Surrogate-model predictions

Compound	Functional	Remark	Interfacial work of separation [J/m²]
LaZn(100) (Pm-3m) on top of La2Hf2O7(110) (Fd-3m)	surrogate r²SCAN+rVV10	this method failed a lab check: work of separation	1.05
TiAl3(112) (I4/mmm) on top of Ta5Si3(101) (I4/mcm)	surrogate r²SCAN+rVV10	-	3.67